ML estimates for known or invented materials (not simulated directly)

compound; space group; system; method; remark; result
Sr2BeAlO3(PO4); P21; (101) surface; ML-r²SCAN; -; ionization energy 5.46 eV
GaVO4; Pc; -; ML-HSE; -; predicted bandgap energy 5.04 eV
Ta0.6Al0.4O2.1/InAs interface; -; -; ML-r2SCAN with hybrid band edges; "a learned potential made the glass; this method failed a lab check"; electron tunneling barrier 3.03 eV
Os(0001) on SiO2(100) (rutile structure); -; -; ML-r2SCAN+rVV10; this method failed a lab check; ideal work of separation 0.45 J/m2
strontium hafnium titanium oxide glass (Sr0.66Hf0.28Ti0.06O1.34); -; -; ML-r2SCAN with HSE06's shift; "a learned potential made the glass; this method failed a lab check"; predicted Tauc gap 4.73 eV
Be3CdSe3S; P1; interstitial lithium atom (Li_i); ML-r2SCAN with HSE06 band edges; further charges may be stable; transition level ε(0/+1) measured from the VBM 3.41 eV
In0.125Al0.875As0.125P0.875/In0.25Ga0.75As0.75Sb0.25 heterojunction on a (001) InAs substrate; -; -; ML-HSE06 + SOC; this method failed a lab check; valence band offset Ev(In0.125Al0.875As0.125P0.875) − Ev(In0.25Ga0.75As0.75Sb0.25) -0.68 eV
Hf3Re3Fe2B(10-11) surface; P-62m; -; ML-r²SCAN; -; surface formation energy 2.91 J/m2
amorphous Al60La16Si16Ti8 oxide; -; -; ML-r²SCAN; a learned potential made the glass; predicted electronic gap counting tail states 3.45 eV
Cd3SO6; R-3; -; ML-r²SCAN; -; average LTC at room temperature excluding isotope scattering, from r2SCAN Boltzmann transport calculations 3.21 W m⁻¹ K⁻¹
Y3IrO6; R-3; F on O's site, in the growth that favours it most; ML-r2SCAN with HSE06 band edges; further charges may be stable; defect formation enthalpy with the Fermi energy at midgap 2.18 eV
Zr12BS6N5; P-3m1; (01-11) surface; an ML model of the study of adsorption in HSE06+D4 (starting from r2SCAN's structures); -; energy change on hydrogen adsorption using the HSE06 hybrid functional with Grimme's D4 dispersion -1.02 eV